Neural-network predictions for real and hypothetical materials:

La3In5O12 (Pmm2) by ML-DFT-r2SCAN (remark: without LO-TO splitting) => highest-frequency Γ mode without LO–TO splitting 619 cm^-1
Pd8Cr3 (Cmmm), (010) surface plane by ML-DFT-r2SCAN => workfunction 4.7 eV
Zn2Th3Rb8Se3O21 (R3m) by ML-DFT-HSE06 => estimated band gap 3.5 eV
Ni7Nb2NpLaO18 (P1) by ML-r2SCAN+U => ΔE_f -2.1 eV per atom
Ba2GeO2S2 (P21/m) by ML-DFT-r2SCAN => electron effective mass 0.6 mₑ
BiVO4(010) (Pbcn) with a BaTe(100) (Fm-3m) overlayer by ML-r2SCAN+rVV10 (remark: this method failed a lab check) => work of separation W_sep 0.6 J m-2
FeK4Te3 (Pnma), at 300 kelvin by ML-DFT-r2SCAN => lattice thermal conductivity κ_pure of isotopically pure material 0.5 W/m-K
Al3GaLiSi33N36 (Cm) by ML-DFT-r2SCAN => K_0 166 GPa
RbLaSe2(10-14) (R-3m)/Mg2V2O7(001) (P-1) junction by ML-r2SCAN+rVV10 with HSE06 band edges => VBM of RbLaSe2 relative to Mg2V2O7 2.9 eV
Ga10ZnO16 (R3m), gallium antisite on the zinc site by ML-DFT-HSE06 (remark: further charges may be stable) => (+/0) level relative to the valence band maximum 4.1 eV
Ta2Mg2O7 (P-1), Vac(Ta) migration, ion charge: 2, path: the easiest by ML-r2SCAN on a learned potential's paths => migration energy barrier 2.5 eV
TiK2HF7 (P21/m) by ML-r2SCAN+U+rVV10 => G 13 GPa
Bi2Se3 monolayer contacted by Tl(0001) by ML-r2SCAN+rVV10 => unrelaxed W_sep 0.5 J m-2
NiRh3Po4 (Immm) by ML-DFT-r2SCAN => resistivity ρ at 300 K 55 μΩ·cm
RaCd3P4O14 (P21/c) by ML-DFT-r2SCAN (remark: without LO-TO splitting) => highest-frequency Γ mode without LO–TO splitting 1205 cm^-1
Al0.9375Ga0.0625As0.3125Sb0.6875/In0.25Al0.75As0.25Sb0.75 heterojunction grown on InP(001) by ML-HSE06 + SOC (remark: this method failed a lab check) => CBM of In0.25Al0.75As0.25Sb0.75 relative to Al0.9375Ga0.0625As0.3125Sb0.6875 0.0 eV